Within ML-DFT-r2SCAN, a CdW gate electrode on a-Al2O3, interfacial oxygen 2 nm⁻² (remark: a learned potential made the glass) is found to have an unrelaxed interfacial separation energy per unit area of 1.59 J/m^2.
SrCdZn2O4 in C2/c was studied in ML-DFT-r2SCAN, where its high-frequency dielectric constant equals 4.25.
Within ML-DFT-r2SCAN, YMnPZn2 in I-4m2 is found to have a bare plasma frequency ω_pl of 3.13 eV.
In0.5Al0.5As/In0.8125Ga0.1875As0.625P0.375 on GaAs(001) was studied in ML-HSE06 + SOC (remark: this method failed a lab check), where its conduction band step from In0.5Al0.5As to In0.8125Ga0.1875As0.625P0.375 equals -0.51 eV.
Li2RaSnS4 in I-42m, #121 was studied in ML-DD-RSH-CAM with spin-orbit coupling, where its estimated band gap equals 4.31 eV.
Within ML-DFT-r2SCAN, Mg7TiAg2Se2S10 in P21, #4 is found to have a K_0 of 54 GPa.
Within ML-r2SCAN+rVV10, Ti(0001) on PtCoO2(11−20) (delafossite structure) (remark: this method failed a lab check) is found to have a W_sep of 5.46 J/m^2.
glassy As11Se52Te37 was studied in ML-r2SCAN+rVV10 (remark: a learned potential made the glass), where its E_form equals 0.08 eV per atom.
Within ML-DFT-r2SCAN, the (10-1) surface of BaCdAs2O7 in P-1 is found to have a specific surface energy of 0.52 J/m^2.
CrRhF6 in Pmn21 was studied in ML-DFT-r2SCAN (remark: without LO-TO splitting), where its highest Γ-point phonon frequency equals 635 cm^-1.
LaFe4N in P6/mmm, #191 was studied in ML-DFT-r2SCAN, where its bare plasma frequency ω_pl equals 2.54 eV.
Y3NiPd in P2/m, #10 was studied in ML-DFT-r2SCAN, where its formation energy equals -0.48 eV per atom.